Estimates for ideal, clean interfaces

Within ML-r2SCAN+rVV10, the Bi (0001)/NiGe (111) (MnP structure) interface (remark: this method has passed no lab check, and failed one on pairs that react) is found to have a work of separation of 0.85 J/m².

a BeTe (110) (F$\bar{4}$3m)/Tb$_2$O$_2$Te (103) (I4/mmm) stack was studied in ML-r2SCAN+rVV10, where its work of separation equals 0.7 J/m².

the Co (0001)/PtSi (210) (MnP structure) interface was studied in ML-r2SCAN+rVV10 (remark: this method has passed no lab check, and failed one on pairs that react), where its work of separation equals 2.89 J/m².

Within ML-r2SCAN+rVV10, Cmcm YSi(001) on P3121 IrGe4(0001) is found to have a work of separation of 2.34 J/m².

Within ML-r2SCAN+rVV10, a GdNbO$_4$ (110) (C2/c)/MgAl$_2$Se$_4$ (0001) (R$\bar{3}$m) stack is found to have a work of separation of 0.35 J/m².

Within ML-r2SCAN+rVV10, a Cu$_2$SnTe$_3$ (010) (Imm2)/Nb$_3$Si$_2$ (110) (P4/mbm) stack is found to have a work of separation of 2.41 J/m².

Within ML-r2SCAN+rVV10, the Ca (001)/N-terminated MoN (11$\bar{2}$0) (δ-MoN structure) interface (remark: this method has passed no lab check, and failed one on pairs that react) is found to have a work of separation of 2.42 J/m².

Within ML-r2SCAN+rVV10, a LaPb$_3$ (110) (Pm$\bar{3}$m)/GaAs (110) (F$\bar{4}$3m) stack (remark: this method failed a lab check: work of separation) is found to have a work of separation of 0.96 J/m².

a K$_2$PdCl$_6$ (111) (Fm$\bar{3}$m)/Ac$_2$O$_3$ (0001) (P$\bar{3}$m1) stack was studied in ML-r2SCAN+rVV10, where its work of separation equals 1.86 J/m².

Within ML-r2SCAN+rVV10, a Pd$_3$Sn (111) (Pm$\bar{3}$m)/Au (100) (Fm$\bar{3}$m) stack is found to have a work of separation of 2.59 J/m².

a Ti$_2$AlC (0001) (P6$_3$/mmc)/LaAlO$_3$ (0001) (R$\bar{3}$c) stack was studied in ML-r2SCAN+rVV10 (remark: this method failed a lab check: work of separation), where its work of separation equals 1.96 J/m².

a ZrTe$_5$ (010) (Cmcm)/Ir (110) (Fm$\bar{3}$m) stack was studied in ML-r2SCAN+rVV10, where its work of separation equals 1.98 J/m².

a Ru$_2$Si (010) (Pnma)/RbLuO$_2$ (10$\bar{1}$4) (R$\bar{3}$m) stack was studied in ML-r2SCAN+rVV10 (remark: this method failed a lab check: work of separation), where its work of separation equals 0.89 J/m².

a ZrMo$_2$ (100) (Fd$\bar{3}$m)/TiO$_2$ (112) (I4$_1$/amd) stack was studied in ML-r2SCAN+rVV10 (remark: this method failed a lab check: work of separation), where its work of separation equals 2.72 J/m².

Within ML-r2SCAN+rVV10, a MgNb$_2$O$_6$ (100) (Pbcn)/MgTi$_2$O$_5$ (001) (Cmcm) stack is found to have a work of separation of 1.69 J/m².

I4/mmm Ca4P2O(001) on I-42m Cu2CdSnTe4(001) was studied in ML-r2SCAN+rVV10, where its work of separation equals 0.9 J/m².